Estimates, from a fitted model

Columns: ML-estimated heat of formation [eV per atom]; ML-estimated volume per atom [Å³ per atom]
NdAgF4 | -3.25 14.77
CS2O3 | -0.79 16.28
FeGa₂ | -0.16 13.72
cesium pertechnetate (I4₁/a) | -1.78 20.7
phosphorus trifluoride (R-3c) | -2.43 17.52
lithium tetrachloroaurate (P2₁/c) | -0.92 23.6
potassium calcium bromide | -2.27 33.2
CaReH₉ | -0.20 9.06
K9As5Se14 | -0.83 31.9
Br2O5 | 0.03 15.94
Ba₂Gd | 0.02 50.7
scandium bromide | -1.99 30.5
NbTe₅ | -0.28 30.3
Er7Cl3 | -1.18 26.7
Cs₂LaAgCl₆ (Fm-3m) | -2.19 32.5
Li₁₃Ge₄ | -0.36 15.87
SrNbN₂ (R-3m) | -1.41 13.24
magnesium hexafluorotitanate | -3.71 13.93
MgAl₂Pd | -0.55 16.43
CoRuO₃ (R-3c) | -1.22 10.01
indium(III) chloride | -1.40 26.5
PFO | -2.19 17.10
gold triiodide | -0.06 37.5
Ce₂MnO₃ | -3.15 14.92
P0.04V0.96O2 | -2.50 10.59
Sn₂Br | -0.43 31.1
LuSeBr | -2.06 29.3
Ge₀.₁₃₉₅Al₀.₇₉₀₅B₂ | -0.12 8.82
Fe4C3 | 0.07 8.91
CoAg₂Sn | 0.09 16.34
Dy2Pb2O7 | -2.34 13.60
CoAs₀.₉₄Se₀.₀₆ | -0.31 13.69